Formula & Space group & System & Functional & Remark & Result \\
\hline
amorphous La59Fe41 oxide & - & - & ML-r2SCAN with HSE06's shift & a learned potential made the glass; this method failed a lab check & refractive index at a wavelength of 633 nm 2.065 \\
KGd2AgS4 & Cmcm & (001) surface & ML-r2SCAN & - & estimated E_gap at the surface 1.29 eV \\